These calculated values have been blurred a little, so none is exact

| Crystal | Symmetry | Case | Theory | Remark | Result |
|---|---|---|---|---|---|
| α-Al2O3 | R-3c | C on O's site next to Ga on Al's site | approximate HSE06 | some electrons of Ga_Al(-2) may be the host's own | binding energy when E_F lies at the conduction band's bottom -0.12 eV |
| monoclinic ZrO2 | - | Al_Zr-C_O complex | approximate HSE06 | the host may rearrange around C_O(+4) | binding energy associated with Al_Zr(-1) + C_O(+4) → Al_Zr–C_O(+3) 3.36 eV |
| diamond cubic Si | Fd-3m | P-on-Si substitution and interstitial Ni side by side | approximate HSE06 | - | pair binding energy for a Fermi level at the conduction band's bottom 0.19 eV |
| diamond | - | Ge-on-C substitution in the first coordination shell of a single P atom replacing C | approximate HSE06 | - | association energy for Ge_C(0) + P_C(+1) → Ge_C–P_C(+1) -2.25 eV |
| zinc-blende GaAs | F-43m | Si occupying one Ga site as a nearest neighbour of Cu occupying one Ga site | approximate HSE06 | - | binding energy for Cu_Ga(-1) + Si_Ga(+1) → Cu_Ga–Si_Ga(0) 0.47 eV |
| hexagonal La2O3 | P-3m1 | N_O-V_O complex | approximate HSE06 | N_O–v_O(+7) has rearranged away from the named sites; N_O–v_O(+7) may not be converged; the host may rearrange around N_O(+5); N_O(+5) may not be converged; a level of N_O–v_O may be missing | binding energy (positive if they attract) (N_O(+5) + v_O(+2) → N_O–v_O(+7)) -0.72 eV |
| zinc-blende GaP | - | missing Ga atom beside O replacing a P atom | approximate HSE06 | v_Ga can rearrange into a lower defect | binding energy, neutral complex from neutral partners 3.03 eV |
| diamond-cubic Ge | - | P_Ge-P_Ge pair | approximate HSE06 | - | E_B (neutral) 0.06 eV |
| wurtzite AlN | - | first-neighbour pair formed by Li on the Al sublattice and a single S atom replacing N | approximate HSE06 | - | binding energy (positive if they attract) (Li_Al(+1) + S_N(+1) → Li_Al–S_N(+2)) 1.01 eV |
| monoclinic HfO2 | - | first-neighbour pair formed by substitutional Sc on the Hf site and Sr occupying one Hf site | approximate HSE06 | the host may rearrange around Sc_Hf–Sr_Hf(0); the host may rearrange around Sr_Hf(0) | binding energy (positive if they attract) (between neutral defects) 1.21 eV |
| orthorhombic Si2N2O | - | N_O substitution beside aluminum replacing a silicon atom | approximate HSE06 | - | binding energy at E_F = mid-gap -1.09 eV |
| zinc-blende SiGe | F-43m | nearest-neighbour pair of P substituting for Ge and substitutional Sn on the Ge site, an ordered alloy | approximate HSE06 | P_Ge–Sn_Ge(+1) can rearrange into a lower defect; Sn_Ge(0) can rearrange into a lower defect | equilibrium binding energy at the conduction band's bottom -0.2 eV |
| wurtzite GaN | - | complex of C on the Ga sublattice and the Ge_Ga substitutional defect at nearest-neighbour separation | approximate HSE06 | - | binding energy in the neutral charge state 0.18 eV |
| 4H-SiC | P63mc | nearest-neighbour pair of the B-on-Si substitution and a single Ge atom replacing Si | approximate HSE06 | - | binding energy (Fermi level at the conduction band's bottom) -0.12 eV |
| rutile SnO2 | P42/mnm | Al on Sn's site next to In on Sn's site | approximate HSE06 | the host may rearrange around Al_Sn–In_Sn(+1) | defect-pair binding energy for Al_Sn(+1) + In_Sn(0) → Al_Sn–In_Sn(+1) 1.02 eV |
| α-quartz SiO2 | - | Al_Si substitution next to a B atom occupying a Si site | approximate HSE06 | - | complex binding energy, Al_Si(-1) + B_Si(-1) → Al_Si–B_Si(-2) -1.28 eV |